Estimates for ideal, clean interfaces

film of hexagonal TaS2 (0001) on orthorhombic Cu3Ge (100) / ML-estimated r²SCAN+rVV10 / ideal work of separation: 1 J m-2
P-3m1 Ta2C(0001) on R-3m KPrS2(0001) / ML-estimated r²SCAN+rVV10 (remark: this method failed a lab check: work of separation) / ideal work of separation: 0.5 J m-2
P6/mmm ZrB2(0001) on P21/c Pd7Se2(100) / ML-estimated r²SCAN+rVV10 / ideal work of separation: 4.3 J m-2
VB (101)/Pt (001) interface / ML-estimated r²SCAN+rVV10 (remark: this method has passed no lab check, and failed one on pairs that react) / ideal work of separation: 4.9 J m-2
Zr-terminated ZrB2 (0001)/Pb (111) interface / ML-estimated r²SCAN+rVV10 (remark: this method has passed no lab check, and failed one on pairs that react) / ideal work of separation: 2.6 J m-2
Pm-3m TmAu(110) on Fm-3m RbBr(100) / ML-estimated r²SCAN+rVV10 (remark: this method failed a lab check: work of separation) / ideal work of separation: 0.5 J m-2
film of tetragonal NbPd3 (112) on rhombohedral InBO3 (10-11) / ML-estimated r²SCAN+rVV10 (remark: this method failed a lab check: work of separation) / ideal work of separation: 2.1 J m-2
film of L21 Co2FeAl (111) on cubic CdS (111)A / ML-estimated r²SCAN+rVV10 (remark: this method failed a lab check: work of separation) / ideal work of separation: 2 J m-2
film of tetragonal NbAs (101) on rhombohedral RbYS2 (0001) / ML-estimated r²SCAN+rVV10 (remark: this method failed a lab check: work of separation) / ideal work of separation: 0.3 J m-2
N-terminated tungsten carbide-structured TaN (10−12)/K (110) interface / ML-estimated r²SCAN+rVV10 (remark: this method has passed no lab check, and failed one on pairs that react) / ideal work of separation: 1.3 J m-2
R-3m LiCoO2(0001) on P63/mmc BN(0001) / ML-estimated r²SCAN+rVV10 / ideal work of separation: 0.3 J m-2
film of hexagonal AuSn (10-11) on trigonal La2O2S (0001) / ML-estimated r²SCAN+rVV10 (remark: this method failed a lab check: work of separation) / ideal work of separation: 0.7 J m-2